{"compound": "delafossite PtCoO₂(011̄2)/rhombohedral CsGeI₃(112̄0) interface", "method": "ML-r²SCAN+rVV10 with HSE06 band edges", "remark": "this method failed a lab check", "n-type Schottky barrier height [eV]": 0.6}